Surrogate-model predictions

Crystal & System & Method & Pair binding energy (positive = bound) for EF at the CBM [eV] \\
\hline
monoclinic HfO2 & nearest-neighbor Cr_i–O_i pair & ML-estimated HSE06 hybrid DFT & -0.23 \\